Machine-learning estimates, not calculations

crystal & space group & case & functional & remark & result \\
\hline
ceria (CeO2) & #225 & defect pair of an interstitial potassium atom and a carbon substitutional on oxygen & ML-estimated HSE & shallow levels aren't counted & transition level above valence band (0/-1) 2.59 eV \\
wurtzite gallium nitride & #186 & defect pair of the gallium self-interstitial and a tantalum substitutional on gallium & ML-HSE & - & binding energy (positive if they attract) (between neutral defects) 1.55 eV \\
zinc telluride & #216 & defect pair of a manganese substitutional on zinc and a fluorine substitutional on tellurium & estimated HSE & - & binding energy (positive if they attract) (F_Te(+1) + Mn_Zn(-1) → F_Te–Mn_Zn(0)) 0.89 eV \\
4H-silicon carbide & - & carbon-vacancy-assisted migration of carbon-site hafnium, q=-2 & ML-estimated r²SCAN & - & migration barrier 4.2 eV \\
beta-silicon nitride & #176 & defect pair of a tin substitutional on silicon and a hafnium substitutional on silicon & surrogate HSE & - & binding energy (positive if they attract) (between neutral defects) -0.1 eV \\
hexagonal La2O3 & P-3m1 & S on O's site next to interstitial Be & surrogate HSE & - & binding energy (positive if they attract) (S_O(0) + Be_i(0) → S_O–Be_i(0)) 0.35 eV \\
tetragonal SrTiO3 & I4/mcm & Ag on Ti's site next to F on O's site & estimated HSE & - & binding energy (positive if they attract) (Fermi level at mid-gap) 0.38 eV \\
bixbyite indium oxide & #206 & defect pair of an interstitial fluorine atom and a sodium substitutional on indium & ML-predicted HSE & - & binding energy (positive if they attract) (Na_In(-1) + F_i(0) → Na_In–F_i(-1)) 1.02 eV \\
diamond cubic Si & Fd-3m & interstitial Cl next to interstitial Li & ML-predicted HSE & shallow levels aren't counted & transition level above valence band (+2/+1) 0.67 eV \\
fluorite calcium fluoride & - & defect pair of an interstitial nitrogen atom and an interstitial chlorine atom & estimated HSE & - & binding energy (positive if they attract) (Fermi level at mid-gap) 0.59 eV \\
zinc blende SiGe & #216 & defect pair of an interstitial iron atom and a palladium substitutional on silicon, ordered mixed crystal & surrogate HSE & shallow levels aren't counted & transition level above valence band (0/-1) 0.73 eV \\
beta-gallium oxide & #12 & defect pair of a phosphorus substitutional on oxygen and a carbon substitutional on oxygen & surrogate HSE & shallow levels aren't counted & transition level above valence band (+1/-1) 2.83 eV \\